Formula  Space group  Functional  Predicted band gap [eV]
orthorhombic MgSc3GeN5  Cmc2_1  ML-HSEsol  1.6
monoclinic Ti17H18O2  P2_1  ML-HSE  0.1
orthorhombic K3Ag3SbAs  Cmcm  ML-HSE  1.6
monoclinic NbTeCl3  P2/c  ML-HSE  1.3
Sc(SeO4)(OH)  P21/c  ML-HSE06+D3  6.1
monoclinic GaGeSbSe  C2/m  ML-DD-r2SCANH with spin-orbit coupling  0.9
LiMgGaN2  I-4m2  ML-HSE06+D3  3.1
trigonal Sr3CaSb2O9  P-3m1  ML-HSE  3.3
orthorhombic La2CrN3  Immm  ML-HSE  0.0
tetragonal Sr4InP  P4/mmm  ML-HSE  0.0
BaIn2HfF8  P2/m  ML-HSE  3.0
trigonal FrGa(SO4)2  P-3  ML-HSE  6.9
monoclinic NO2F  C2/c  ML-HSE  6.3
tetragonal BaCd3S4  P4/mmm  ML-HSE  1.5
orthorhombic Hf3Mg4Bi4  Pmna  ML-HSE  0.0
orthorhombic Cs2MoS4  Pnma  ML-HSE06+D3  2.5
triclinic Ca2BeZn3P4  P-1  ML-HSE  1.4
orthorhombic Sn8SeS7  Cmce  ML-GW (G0W0 from r2SCAN)  1.4
tetragonal Rb2SiTe5  I4/mcm  ML-DD-r2SCANH with spin-orbit coupling  1.3
triclinic InCd3Zn8Se12  P1  ML-HSEsol  0.8
hexagonal KAgS  P6_3/mmc  ML-HSE06 with spin-orbit coupling  1.4
orthorhombic Y2P4O13  C222_1  ML-DD-r2SCANH with spin-orbit coupling  10.0
Ca4Nb2O9  P21/c  ML-HSE  5.0
pyrochlore Lu2Sn2O7  -  ML-HSE  4.4